Learned estimates of DFT results for real and hypothetical materials (not first-principles results):

ML-r2SCAN meta-GGA predicts that the (11-20) facet of Li2ZnGe (space group P63/mmc) has a vacuum work function of 3.73 eV.
ML-r2SCAN+rVV10 gives SrCd7Sn2Hg7S17 (space group R3m) an effective mass of a hole (m*_h) of 1.01 m0.
ML-r2SCAN meta-GGA predicts that a neutral Ca vacancy in Sr2Ca2Ga3 (space group C2/m) (Ca-rich) has a defect formation energy of 1.52 eV.
ML-r2SCAN meta-GGA predicts that the (001) facet of Li2Mg6In (space group P42/mnm) has a vacuum work function of 3.54 eV.